Learned estimates of DFT results for possibly hypothetical materials (not simulated directly)

When Mg₂SiSe₄ (Pnma, No. 62) is calculated with ML-r2SCAN, the maximum ω_LO(Γ) is 467 cm-1.

When CsYZnTe₃ (Cmcm, No. 63) is calculated with ML-r2SCAN+rVV10, the maximum ω_LO(Γ) is 206 cm-1.

When Ca₅HoMgAu₃O₁₂ (P1, No. 1) is calculated with ML-r2SCAN, the maximum ω_LO(Γ) is 694 cm-1.

We ran ML-r2SCAN+U on K₂LiCoF₆ (Immm, No. 71) and found that its maximum ω_LO(Γ) is 587 cm-1.

When TlNb3O8 (P21/m) is calculated with ML-r2SCAN, the maximum ω_LO(Γ) is 988 cm-1.

We ran ML-r2SCAN+rVV10 on La₄H₈Li₂O₈ (P1̄, No. 2) and found that its maximum ω_LO(Γ) is 3769 cm-1.

When GdMnGe₂O₇ (Cmme, No. 67) is calculated with ML-r2SCAN+U, the maximum ω_LO(Γ) is 871 cm-1.

We ran ML-r2SCAN+rVV10 on ThHSeI (R3m, No. 160) and found that its maximum ω_LO(Γ) is 1107 cm-1.

We ran ML-r2SCAN on Ag3SCl (R3) and found that its maximum ω_LO(Γ) is 291 cm-1.

We ran ML-r2SCAN on Na₂Ti₆O₁₃ (C2/m, No. 12) and found that its maximum ω_LO(Γ) is 977 cm-1.

When NiPtO₃ (R3c, No. 161) is calculated with ML-r2SCAN, the maximum ω_LO(Γ) is 665 cm-1.

We ran ML-r2SCAN+rVV10 on BaSrTe2 (R-3m) and found that its maximum ω_LO(Γ) is 157 cm-1.

We ran ML-r2SCAN+U on BaP2O6 (C2/c) and found that its maximum ω_LO(Γ) is 1306 cm-1.

We ran ML-r2SCAN+rVV10 on SrSi₂GeAs₄ (I4̄2d, No. 122) and found that its maximum ω_LO(Γ) is 426 cm-1.

When YZrTeSeN (P1̄, No. 2) is calculated with ML-r2SCAN+rVV10, the maximum ω_LO(Γ) is 673 cm-1.

When BeSN₂ (I4̄2d, No. 122) is calculated with ML-r2SCAN, the maximum ω_LO(Γ) is 1152 cm-1.